Surrogate-model predictions

formula  case  functional  result
baddeleyite-type HfO2  Y on Hf's site next to interstitial N  ML-estimated HSE06  reaction energy gain for Y_Hf(-1) + N_i(0) → Y_Hf–N_i(-1) 0.25 eV
bixbyite In2O3  As on O's site next to interstitial Cu  ML-HSE06  binding energy associated with As_O(-1) + Cu_i(+1) → As_O–Cu_i(0) 1.03 eV